Machine-learning estimates, not calculations

[ML-predicted r2SCAN+rVV10] Fd-3m LaRu2(111) on I4/mmm MoSi2(110): work of separation = 3 J/m²
[ML-predicted r2SCAN+rVV10] cubic CsCl(110) on a rhombohedral KSmS2(10-14) substrate: work of separation = 0.4 J/m²
[ML-predicted r2SCAN+rVV10] orthorhombic ScGe2(021) on a fcc Co(110) substrate: work of separation = 3.5 J/m²
[ML-predicted r2SCAN+rVV10] Pm-3m LuMg(100) on Pm-3m YZn(100): work of separation = 3.3 J/m²